Estimated by a model fitted to DFT

With estimated r2SCAN+rVV10, we obtain for Ag₂F(011̄1)/ScAuSn(110) (remark: this method failed a lab check: work of separation) an ideal work of separation (W_sep) of 2.56 J/m². With estimated r2SCAN+rVV10, we obtain for the Al(001)/N-terminated Ti₃AlN(001) (antiperovskite type) interface (remark: this method has passed no lab check, and failed one on pairs that react) a separation work of 2.32 J/m². Calculations on I41/amd YPO4(100) on P-3m1 La2O3(0001) with estimated r2SCAN+rVV10 yield an ideal work of separation (W_sep) of 1.42 J/m². With estimated r2SCAN+rVV10, we obtain for LuPd(111)/NbIr₃(111) an ideal work of separation (W_sep) of 3.71 J/m². Calculations on La₂Zr₂O₇(110)/Cu₂SnS₃(010) with estimated r2SCAN+rVV10 yield an ideal work of separation (W_sep) of 0.97 J/m². Calculations on LiPb(011̄2)/Mo₅Si₃(110) with estimated r2SCAN+rVV10 yield an ideal work of separation (W_sep) of 2.03 J/m². Calculations on Immm Na2PtO2(011) on 4H SiC(10-10) with estimated r2SCAN+rVV10 yield an ideal work of separation (W_sep) of 1.85 J/m². Calculations on Pm-3m CoGa(110) on Pm-3m KTaO3(110) with estimated r2SCAN+rVV10 (remark: this method failed a lab check: work of separation) yield an ideal work of separation (W_sep) of 1.03 J/m². Calculations on SrCaSi(001)/Tb₂O₂Te(102) with estimated r2SCAN+rVV10 yield an ideal work of separation (W_sep) of 0.87 J/m². With estimated r2SCAN+rVV10, we obtain for Pd₄S(110)/Ru(101̄0) an ideal work of separation (W_sep) of 4.03 J/m². With estimated r2SCAN+rVV10, we obtain for the Cu₃Au(111)/ZnO(112̄0) (wurtzite type) interface (remark: this method failed a lab check: a work of adhesion's change between two substrates) a separation work of 1.33 J/m². Calculations on CuAl₂(211)/InGaAs₂(100) [zincblende (110)] with estimated r2SCAN+rVV10 (remark: this method failed a lab check: work of separation) yield an ideal work of separation (W_sep) of 1.22 J/m². Calculations on I4/mcm Zr2Si(101) on P63/mmc PtSb(10-11) with estimated r2SCAN+rVV10 yield an ideal work of separation (W_sep) of 3.39 J/m². Calculations on P63/mmc Tm(0001) on I4/mcm Co2B(110) with estimated r2SCAN+rVV10 yield an ideal work of separation (W_sep) of 4.48 J/m². Calculations on TaB(010)/Zr₃Te(110) with estimated r2SCAN+rVV10 yield an ideal work of separation (W_sep) of 4.81 J/m². Calculations on Ta(110)/SrAgP(101̄4) with estimated r2SCAN+rVV10 (remark: this method failed a lab check: work of separation) yield an ideal work of separation (W_sep) of 2.31 J/m². With estimated r2SCAN+rVV10, we obtain for TbZn(111)/HgI₂(001) (remark: this method failed a lab check: work of separation) an ideal work of separation (W_sep) of 2.58 J/m². Calculations on Ti₂O₃(011̄2)/DyH₂(110) with estimated r2SCAN+rVV10 yield an ideal work of separation (W_sep) of 1.78 J/m². With estimated r2SCAN+rVV10, we obtain for CaPtF₆(011̄2)/RbHoSe₂(101̄4) an ideal work of separation (W_sep) of 0.7 J/m². With estimated r2SCAN+rVV10, we obtain for Nb₃Au(111)/NiAl(111) an ideal work of separation (W_sep) of 4.84 J/m². With estimated r2SCAN+rVV10, we obtain for Pd(100)/FeSe₂(101) (remark: this method failed a lab check: work of separation) an ideal work of separation (W_sep) of 2.26 J/m². With estimated r2SCAN+rVV10, we obtain for Fm-3m Co(110) on Pbcn Mo2C(010) an ideal work of separation (W_sep) of 4.11 J/m². With estimated r2SCAN+rVV10, we obtain for Fm-3m Pt(110) on I41/a SrZnF4(112) (remark: this method failed a lab check: work of separation) an ideal work of separation (W_sep) of 0.81 J/m². With estimated r2SCAN+rVV10, we obtain for P63mc AlN(10-10) on R-3m MgCN2(01-12) an ideal work of separation (W_sep) of 1.8 J/m².